Calculated results with some random noise added

| Formula | Case | Method | Remark | Ε(+4/+3) measured down from the conduction band edge [eV] |
|---|---|---|---|---|
| monoclinic ZrO2 | N on O's site next to interstitial F | approximate HSE06 | N_O–F_i(+4) can rearrange into a lower defect; the host may rearrange around N_O–F_i(+4); N_O–F_i(+3) can rearrange into a lower defect; the host may rearrange around N_O–F_i(+3); N_O–F_i can rearrange into a lower defect | 4.59 |